Learned estimates of DFT results for materials that may not exist (not calculations):

We ran ML-DFT (r2SCAN) on ZnPt₉Al₂ (P4/mmm) and found that its least unscreened plasma energy over polarisations is 4.6 eV. When MnFe₂Al₃ (P3̄m1) is calculated with ML-DFT (r2SCAN), the least unscreened plasma energy over polarisations is 2.9 eV. We ran ML-DFT (r2SCAN) on Ca₃Y₃Pd₄ (R3̄c) and found that its least unscreened plasma energy over polarisations is 2.2 eV. We ran ML-DFT (r2SCAN) on Ta₅Ti₃Ga₂Si₇ (I4/mcm) and found that its least unscreened plasma energy over polarisations is 2.1 eV.